Estimated by a model fitted to DFT

Q: What does ML-r2SCAN+rVV10 give for Pm-3m LaSn3(110) on P3221 SiO2(10-11) (remark: this method failed a lab check: work of separation)?
A: The ideal work of separation (W_sep) is 2.29 J/m2.

Q: What does ML-r2SCAN+rVV10 give for tetragonal Ta₂Ni(110) covered by fcc Cu(100)?
A: The ideal work of separation (W_sep) is 4.28 J/m2.

Task: estimate the ML-r2SCAN+rVV10 result for orthorhombic Pb₂OClF(111) covered by tetragonal Bi₂O₂Se(101).
Answer: ideal work of separation (W_sep) 1.04 J/m2

Task: estimate the ML-r2SCAN+rVV10 result for trigonal MgCl₂(0001) covered by cubic LaRu₂(111) (remark: this method failed a lab check: work of separation).
Answer: ideal work of separation (W_sep) 0.4 J/m2

Task: estimate the ML-r2SCAN+rVV10 result for cubic CuCl(111)A covered by fluorite CaF₂(111).
Answer: ideal work of separation (W_sep) 0.29 J/m2

Task: estimate the ML-r2SCAN+rVV10 result for hexagonal TaSi₂(10-11) covered by cubic LaPb₃(100).
Answer: ideal work of separation (W_sep) 1.92 J/m2

Task: estimate the ML-r2SCAN+rVV10 result for R3c BiAlO3(11-20) on R3m RbIO3(11-20).
Answer: ideal work of separation (W_sep) 0.88 J/m2

Task: estimate the ML-r2SCAN+rVV10 result for α-Pt₂Si(100) covered by tetragonal FePt(001).
Answer: ideal work of separation (W_sep) 3.88 J/m2

Q: What does ML-r2SCAN+rVV10 give for Fm-3m Na2Se(110) on Pnna BiNbO4(110)?
A: The ideal work of separation (W_sep) is 0.99 J/m2.

Task: estimate the ML-r2SCAN+rVV10 result for orthorhombic FeAl₆(001) covered by rhombohedral Ti₅Al₂C₃(0001).
Answer: ideal work of separation (W_sep) 3.57 J/m2

Q: What does ML-r2SCAN+rVV10 give for rock-salt LaBi(100) covered by orthorhombic VB(010)?
A: The ideal work of separation (W_sep) is 2.13 J/m2.

Task: estimate the ML-r2SCAN+rVV10 result for cubic CdTe(110) covered by tetragonal CaHCl(001).
Answer: ideal work of separation (W_sep) 0.19 J/m2

Q: What does ML-r2SCAN+rVV10 give for fcc Pt(111) covered by cubic LaMg₂(111)?
A: The ideal work of separation (W_sep) is 4.31 J/m2.

Q: What does ML-r2SCAN+rVV10 give for tetragonal Cu₂S(100) covered by L12 VIr₃(110) (remark: this method failed a lab check: work of separation)?
A: The ideal work of separation (W_sep) is 2.43 J/m2.

Q: What does ML-r2SCAN+rVV10 give for cubic SrZrO₃(110) covered by tetragonal RuIn₃(101)?
A: The ideal work of separation (W_sep) is 0.98 J/m2.

Q: What does ML-r2SCAN+rVV10 give for cubic BaO(100) covered by cubic ScPt₃(100) (remark: this method failed a lab check: work of separation)?
A: The ideal work of separation (W_sep) is 1.98 J/m2.

Q: What does ML-r2SCAN+rVV10 give for Fm-3m AgCl(100) on P4/nmm CaHBr(001)?
A: The ideal work of separation (W_sep) is 0.45 J/m2.

Task: estimate the ML-r2SCAN+rVV10 result for tetragonal BAsO₄(100) covered by hexagonal Ti₂GaC(10-10) (remark: this method failed a lab check: work of separation).
Answer: ideal work of separation (W_sep) 1.57 J/m2

Q: What does ML-r2SCAN+rVV10 give for hexagonal NbB₂(10-11) covered by tetragonal Ba₂Nb₅O₉(001)?
A: The ideal work of separation (W_sep) is 1.71 J/m2.

Q: What does ML-r2SCAN+rVV10 give for cubic PbSe(110) covered by tetragonal AgAlSe₂(101)?
A: The ideal work of separation (W_sep) is 0.67 J/m2.

Q: What does ML-r2SCAN+rVV10 give for tetragonal AgTcO₄(001) covered by rock-salt NaH(100)?
A: The ideal work of separation (W_sep) is 0.45 J/m2.

Task: estimate the ML-r2SCAN+rVV10 result for D03 Fe₃Si(111) covered by cubic PtSn₂(111).
Answer: ideal work of separation (W_sep) 2.79 J/m2

Task: estimate the ML-r2SCAN+rVV10 result for scheelite CaWO₄(101) covered by tetragonal SrWO₄(101).
Answer: ideal work of separation (W_sep) 1.35 J/m2

Task: estimate the ML-r2SCAN+rVV10 result for Zn(0001) on wurtzite-type AlN(10−10) (remark: this method failed its lab check).
Answer: separation work 1.5 J/m2